formula, space group, case, method, result
Rb2PtH4, "P42/mnm, no. 136", -, ML-r2SCAN + SOC, valence spin splitting coefficient α 0.0000 eV Å
Sc3SbTe6, "R-3m, no. 166", evaluated at temperature T = 300 K, ML-r2SCAN+rVV10, tunnelling percent of conductivity 5.6
Sr5Ta2O9Br2, "P63/mmc, no. 194", -, ML-r2SCAN shifted to the HSE06 gap, Abbe number 40.4
K2Mg3H8, "C2/m, no. 12", -, ML-r2SCAN + SOC, valence spin splitting 0.00 meV
Sc6Ir5Au, "Immm, no. 71", -, ML-r2SCAN meta-GGA, interband ε2 (1.25 eV) 31.4
strontium fluoride (110)/calcium bromide (110) heterointerface, -, -, ML-r2SCAN+rVV10 with HSE06 band edges, conduction offset (film less substrate) 0.88 eV
ordered BaPd3In0.5Ga0.5, "R-3, no. 148", -, ML-r2SCAN meta-GGA, cohesive energy 4.02 eV/atom
LaCu12Be, "Fm-3c, no. 226", -, ML-r2SCAN meta-GGA, formation energy with spin-orbit coupling -0.07 eV/atom